Neural-network predictions (not simulated directly).

With ML-r2SCAN meta-GGA, we obtain for BiAlS2 (C2/c) a highest phonon frequency of 433 cm-1.
Calculations on BaSe (Fm-3m) with ML-r2SCAN+rVV10 yield a highest phonon frequency of 163 cm-1.
With ML-r2SCAN meta-GGA, we obtain for Y3V2Au9F43 (Pna2_1) a highest phonon frequency of 702 cm-1.
With ML-r2SCAN meta-GGA, we obtain for Ba3Ta6Ge4O26 (P-62m) a highest phonon frequency of 1005 cm-1.
With ML-r2SCAN meta-GGA, we obtain for La2CuTiO6 (P2_1/c) a highest phonon frequency of 701 cm-1.
With ML-r2SCAN meta-GGA, we obtain for Ba2MgSn3S8O (C2) a highest phonon frequency of 551 cm-1.
With ML-r2SCAN meta-GGA, we obtain for Co2CuSnGe (Pmma) a highest phonon frequency of 303 cm-1.
With ML-r2SCAN meta-GGA, we obtain for Ca2HgF6 (Immm) a highest phonon frequency of 440 cm-1.
Calculations on V5Ge3C (P63/mcm) with ML-r2SCAN meta-GGA yield a highest phonon frequency of 694 cm-1.
Calculations on RuO(NO3)2 (C2/m) with ML-r2SCAN meta-GGA yield a highest phonon frequency of 1647 cm-1.
Calculations on Tl3V2Br9 (P6_3/mmc) with ML-r2SCAN+U+rVV10 yield a highest phonon frequency of 290 cm-1.
With ML-r2SCAN meta-GGA, we obtain for Ca2GaNbN4 (Pmn2_1) a highest phonon frequency of 841 cm-1.
Calculations on La2Au3Br3O12 (C2/m) with ML-r2SCAN meta-GGA yield a highest phonon frequency of 793 cm-1.
Calculations on K2TiO3 (I222) with ML-r2SCAN meta-GGA yield a highest phonon frequency of 874 cm-1.
With ML-r2SCAN meta-GGA, we obtain for Li3CrO4F (P-43m) a highest phonon frequency of 1023 cm-1.
With ML-r2SCAN meta-GGA, we obtain for ZnAu2F8 (P2_1/c) a highest phonon frequency of 648 cm-1.
With ML-r2SCAN+rVV10, we obtain for NbOF3 (niobium oxytrifluoride) (Cm) a highest phonon frequency of 972 cm-1.
With ML-r2SCAN meta-GGA, we obtain for BaGa3Ni21GeO6 (P1) a highest phonon frequency of 559 cm-1.
Calculations on ZnSeO4 (Pmn21) with ML-r2SCAN meta-GGA yield a highest phonon frequency of 946 cm-1.
Calculations on Fr2NaNpCl6 (P2_1) with ML-r2SCAN+U+rVV10 yield a highest phonon frequency of 276 cm-1.
With ML-r2SCAN+rVV10, we obtain for Fr3K3B2As4 (P2_1) a highest phonon frequency of 993 cm-1.
Calculations on TaRh7 (Fm-3m) with ML-r2SCAN meta-GGA yield a highest phonon frequency of 246 cm-1.
With ML-r2SCAN meta-GGA, we obtain for CaF2C6 (Fmm2) a highest phonon frequency of 1557 cm-1.
With ML-r2SCAN meta-GGA, we obtain for GeTa4O12 (I-4) a highest phonon frequency of 972 cm-1.
Calculations on RhHg6I3 (R-3c) with ML-r2SCAN+rVV10 yield a highest phonon frequency of 225 cm-1.
Calculations on In2SeTe2 (I4_1md) with ML-r2SCAN meta-GGA yield a highest phonon frequency of 235 cm-1.
Calculations on K5B5Sb8C12O40 (P-1) with ML-r2SCAN meta-GGA yield a highest phonon frequency of 1762 cm-1.
With ML-r2SCAN meta-GGA, we obtain for Li4Ti2Al3Cl12F11 (P-31m) a highest phonon frequency of 711 cm-1.
Calculations on C2H10P2N2O4 (C2/c) with ML-r2SCAN+rVV10 yield a highest phonon frequency of 3335 cm-1.
Calculations on Lu2C2O7 (C2/m) with ML-r2SCAN meta-GGA yield a highest phonon frequency of 1673 cm-1.
With ML-r2SCAN+rVV10, we obtain for Rb3Dy3Se4S2 (R-3m) a highest phonon frequency of 281 cm-1.
With ML-r2SCAN+rVV10, we obtain for GaTiSbO6 (Pbcn) a highest phonon frequency of 820 cm-1.